Machine-learning estimates, not calculations

Crystal & Symmetry & Case & Theory & Migration barrier [eV] \\
\hline
SiC & F-43m & Nb migration by the vacancy mechanism, 3C, on Si's site, paired with a vacancy of Si, charge +3 & surrogate r²SCAN & 5.91 \\